Machine-learning estimates for possibly hypothetical materials (not first-principles results)

* HfZnP2 [I-42d]: ML-r2SCAN (remark: without LO-TO splitting) highest zone-center phonon frequency 379 cm-1
* amorphous Si66Al29La5 oxynitride with 9% N: an ML model of a learned potential density 2.68 g/cm³